Output of a DFT surrogate for materials that may not exist (not simulated directly).

| crystal | space group | functional | remark | result |
|---|---|---|---|---|
| tetragonal zirconia-structured hafnium oxide (001) with a CuAu(101) overlayer | - | ML-r²SCAN+rVV10 with HSE06 band edges | - | Schottky barrier to the conduction band 1.89 eV |
| Ho<sub>4</sub>GeTeO<sub>10</sub> | Cmce | ML-HSE06 | 4f levels left out | predicted band gap 4.06 eV |
| amorphous In<sub>11</sub>As<sub>37</sub>Te<sub>52</sub> | - | ML-r²SCAN with HSE06's shift | a learned potential made the glass; this method failed a lab check | predicted Tauc gap 0.74 eV |
| Hf<sub>4</sub>CuAlN<sub>2</sub> | P-6m2 | ML-r2SCAN | - | rigidity modulus 98 GPa |